Output of a DFT surrogate for materials that may not exist (not first-principles results)

When HfNb2S3 (P-62m, No. 189) is calculated with ML-GGA-PBEsol, the resistivity at 300 K is 43 μΩ cm.

We ran ML-r2SCAN+U on Mn2FeO3 (P2, No. 3) and found that its bulk modulus is 143 GPa.

We ran an ML model of the study of adsorption in HSE06 (starting from r2SCAN's structures) on the (0001) surface of Pt3SnCd2 (P-3m1) and found that its adsorption energy of H by HSE06 is -0.2 eV.

When Rh substituting for F (Rh_F) in ZnCrF5 (P-1, No. 2) is calculated with ML-r2SCAN with HSE06 band edges (remark: further charges may be stable), the transition level above valence band (0/-1) is 3.5 eV.

When Lu diffusion via vacancies in lutetium hafnate (Lu2Hf2O7) (Fd-3m, No. 227) (ion charge: 3, path: the easiest) is calculated with ML-HSE06 on a learned potential's paths, the migration barrier is 2.2 eV.

When K6GePd10S15 (Pna2_1, No. 33) is calculated with ML-r²SCAN, the mean electron mass is 1.6 electron masses.

When amorphous S58Y37La5 oxynitride with 17% N is calculated with ML-r²SCAN (remark: a learned potential made the glass), the formation energy is -2.6 eV/atom.

When the Ru(11-20)/ML GaSe junction is calculated with ML-r2SCAN+rVV10 with HSE06 band edges (remark: this method failed a lab check), the electron barrier is 1.0 eV.

When K6BeCu2As12O36 (Pc) is calculated with ML-r2SCAN and HSE06, the electronic permittivity is 2.7.

When the Sr0.5Ca0.5SnO3/YInO3 heterojunction, (001) orientation, at the in-plane lattice constant of K0.5Na0.5NbO3 is calculated with an ML model of a dielectric-dependent hybrid with spin–orbit coupling (remark: this method failed a lab check), the hole barrier from the first layer into the second is -1.0 eV.

When AcAgO3 (R-3c) is calculated with ML-r²SCAN, the plasma frequency is 2.7 eV.

We ran ML-r²SCAN on a neutral S vacancy (V_S) in Sr7Mg5Ta7S21O3 (Pnma, No. 62) (sulfur chemical potential at its upper limit) and found that its defect formation energy is 4.0 eV.

When amorphous Al56La29Y9Ti6 oxide is calculated with ML-r2SCAN+rVV10 (remark: a learned potential made the glass), the density is 4.5 g/cm³.

When Sc9Al4 (Fmm2, No. 42) is calculated with ML-r²SCAN, the shear modulus is 42 GPa.

When amorphous Zn41Sn33In26 oxide is calculated with ML-r²SCAN (remark: a learned potential made the glass), the static dielectric constant is 15.

We ran ML-r2SCAN with HSE06's shift on amorphous Al51Hf38Ge11 oxide (remark: a learned potential made the glass; this method failed a lab check) and found that its estimated Tauc gap is 5.5 eV.

When the Si/SiGe (21.875% Ge) heterojunction, (110) orientation, at the in-plane lattice constant of MgS0.5Se0.5 is calculated with ML-HSE06 with spin–orbit coupling (remark: this method failed a lab check), the electron barrier from the first layer into the second is 0.1 eV.

We ran ML-r²SCAN on Y4NiTe2S (P2/m, No. 10) and found that its plasma frequency is 2.4 eV.

We ran ML-HSE on zinc tetraborate (ZnB4O7) (Cmcm, No. 63) and found that its electronic permittivity is 3.0.

We ran ML-r2SCAN with HSE06 band edges on an O interstitial (O_i) in B-type terbium pyrosilicate (under the most favorable growth conditions for the defect) (remark: further charges may be stable) and found that its formation energy with Fermi level in mid gap is 1.2 eV.

When In4PbBi3 (I4/mcm, No. 140) is calculated with ML-r²SCAN, the shear modulus is 10 GPa.

When Mn5Al2Si3 (P4mm, No. 99) is calculated with ML-r²SCAN, the bulk modulus is 124 GPa.

We ran ML-HSE06 with spin–orbit coupling on Al0.125Ga0.875As0.5Sb0.5/In0.9375Ga0.0625As0.5P0.5 on InP(001) (remark: this method failed a lab check) and found that its hole barrier from the first layer into the second is 0.5 eV.

When the Os(10-10)/ML SnSe2 junction is calculated with ML-r2SCAN+rVV10, the unrelaxed work of separation is 5.8 J/m².